Output of a DFT surrogate for real and hypothetical materials (not calculations).

ML-r²SCAN predicts that La4Ir11(0001) (space group P-3m1) has a surface formation energy of 1.72 J m-2.
ML-r2SCAN+rVV10 with HSE06 band edges predicts that the Ti2C(100) (Fd-3m)/Si(111) (Fd-3m) interface (remark: this method failed a lab check) has a Schottky barrier height for electrons of 0.33 eV.
ML-r2SCAN+rVV10 gives Si4Se(010) (space group Cmcm) an electron work function of 4.58 eV.
ML-r2SCAN+rVV10 gives LuAu2CrS4 (space group C2/c) (temperature: 300) a lattice contribution to the thermal conductivity at 300 K (directional average, single isotope per element, r2SCAN + BTE) of 3.3 W m⁻¹ K⁻¹.
ML-HSE06 + SOC predicts that MgS/GaP on In0.75Al0.25As(001) (remark: this method failed a lab check) has a valence band offset ΔEv (positive if lower in the second layer) of -2.02 eV.
ML-HSE predicts that CoBi5Sb3S3O10 (space group P-1) has a predicted band gap of 1.90 eV.
ML-r2SCAN with hybrid band edges predicts that the SiGe–a-Ge0.6Mg0.4O1.37N0.15 interface (remark: a learned potential made the glass; this method failed a lab check) has a conduction band offset (barrier for electrons) of 0.89 eV.
ML-r2SCAN+rVV10 predicts that Fm-3m Na2S(111) on P-4m2 Ga2AsP(112) [zincblende (110)] (remark: this method failed a lab check) has an ideal work of separation of 0.30 J m-2.
ML-r²SCAN gives LuScO3 (space group R-3) a r2SCAN electronic dielectric constant of 4.18.
ML-r2SCAN+rVV10 gives Ca2TiSe4 (space group Pbam) (remark: without LO-TO splitting) a highest Γ-point phonon frequency of 272 cm^-1.
ML-r²SCAN predicts that BiMgO3 (space group P21/c) (at 300 K) has an isotope-pure lattice thermal conductivity (LTC) of 2.59 W m⁻¹ K⁻¹.
ML-r²SCAN gives NaCu2TiTe3 (space group R3m) a formation energy per atom of -0.57 eV per atom.